Estimated by a model fitted to DFT

* HfO2 (space group Pca21), S on O's site next to Y on Hf's site: estimated HSE06 hybrid DFT E_bind (isolated defects minus complex) for S_O⁶⁺ + Y_Hf⁻ -> (S_O-Y_Hf)⁵⁺ 1.32 eV
* wurtzite gallium nitride, P substitutional on N neighboring interstitial Cu: ML-HSE06 hybrid DFT E_bind (isolated defects minus complex) for P_N⁰ + Cu_i²⁺ -> (P_N-Cu_i)²⁺ 0.32 eV
* anatase titanium dioxide (space group I4_1/amd), F substitutional on O neighboring a La substitutional on Ti: ML-HSE06 hybrid DFT E_bind (isolated defects minus complex) for F_O⁺ + La_Ti⁺ -> (F_O-La_Ti)²⁺ 0.09 eV
* GaP (space group F-43m), Au migration by the interstitial mechanism, zinc-blende, charge +1: ML-predicted r2SCAN meta-GGA migration barrier 0.51 eV
* alpha-quartz SiO2 (space group P3221), vacancy of Si next to interstitial C: ML-HSE06 hybrid DFT E_bind (isolated defects minus complex) for V_Si⁴⁻ + C_i⁰ -> (V_Si-C_i)⁴⁻ 2.36 eV
* molybdenum (Mo) (space group Im-3m), Lu–vacancy pair moving on the Mo sublattice, bcc: ML-predicted r2SCAN meta-GGA migration barrier 1.62 eV
* diamond (carbon), substitutional Ag dopant neighboring a substitutional As dopant: ML-estimated HSE06 hybrid DFT E_bind (isolated defects minus complex) for Ag_C⁻ + As_C⁺ -> (Ag_C-As_C)⁰ 2.93 eV
* ZnTe (space group F-43m), Ge on Zn's site next to a vacancy of Zn: estimated HSE06 hybrid DFT (remark: shallow levels aren't counted) (0/2-) transition level above the valence band 1.45 eV
* InGaZnO4 (space group P2/m), Al on In's site next to Li on Ga's site, an ordered alloy: estimated HSE06 hybrid DFT E_bind (isolated defects minus complex) for neutral defects 0.24 eV
* monoclinic zirconia (space group P2_1/c), C substitutional on O neighboring an In substitutional on Zr: estimated HSE06 hybrid DFT E_bind (isolated defects minus complex) for C_O⁺ + In_Zr⁻ -> (C_O-In_Zr)⁰ 0.71 eV
* cubic gallium arsenide, Ag substitutional on Ga neighboring a Ti substitutional on Ga: ML-predicted HSE06 hybrid DFT E_bind (isolated defects minus complex) for Ag_Ga⁻ + Ti_Ga⁺ -> (Ag_Ga-Ti_Ga)⁰ 0.42 eV
* α-alumina, Cl substitutional on O neighboring interstitial O: ML-estimated HSE06 hybrid DFT (remark: shallow levels aren't counted) (+/-) transition level above the valence band 3.68 eV
* cuprite (cuprous oxide), B substitutional on Cu neighboring a Te substitutional on O: surrogate HSE06 hybrid DFT (remark: shallow levels aren't counted) (2+/+) double donor level above the valence band 0.73 eV
* bixbyite yttrium oxide, C substitutional on Y neighboring a Hf substitutional on Y: ML-estimated HSE06 hybrid DFT (remark: shallow levels aren't counted) (3-/4-) transition level above the valence band 5.25 eV
* 2H-tungsten diselenide, P substitutional on Se neighboring a Zn substitutional on W: ML-predicted HSE06 hybrid DFT (remark: shallow levels aren't counted) (-/2-) double acceptor level above the valence band 0.99 eV
* 4H-silicon carbide (space group P6_3mc), As substitutional on C neighboring an As substitutional on Si: ML-HSE06 hybrid DFT E_bind (isolated defects minus complex) for E_F at the VBM -0.53 eV
* rhombohedral lanthanum aluminate (space group R-3c), Na substitutional on Al neighboring a Zr substitutional on Al: surrogate HSE06 hybrid DFT (remark: shallow levels aren't counted) (2+/+) double donor level above the valence band 0.25 eV
* CuAu-I ordered InGaAs2, Hf substitutional on Ga neighboring a missing In atom, an ordered alloy: ML-predicted HSE06 hybrid DFT E_bind (isolated defects minus complex) for Hf_Ga⁺ + V_In⁻ -> (Hf_Ga-V_In)⁰ 0.52 eV
* 2H-tungsten disulfide (space group P6_3/mmc), interstitial Cl neighboring interstitial Ni: ML-predicted HSE06 hybrid DFT E_bind (isolated defects minus complex) for neutral defects 0.38 eV
* calcium fluoride (CaF2) (space group Fm-3m), migration of the Co interstitial, fluorite-type, charge state 0: ML-predicted HSE06 hybrid DFT migration barrier 1.16 eV
* InP (space group F-43m), Mn migration by the interstitial mechanism, zinc-blende, charge 0: ML-predicted r2SCAN meta-GGA migration barrier 0.63 eV
* zinc-blende ZnS (space group F-43m), Al substitutional on Zn neighboring a F substitutional on S: ML-predicted HSE06 hybrid DFT E_bind (isolated defects minus complex) for Al_Zn⁺ + F_S⁺ -> (Al_Zn-F_S)²⁺ -0.34 eV
* YF3 (space group Pnma), Cu migration by the interstitial mechanism, orthorhombic, charge +1: estimated r2SCAN meta-GGA migration barrier 1.13 eV
* germanium-I, substitutional F dopant neighboring a substitutional Te dopant: estimated HSE06 hybrid DFT E_bind (isolated defects minus complex) for neutral defects 2.25 eV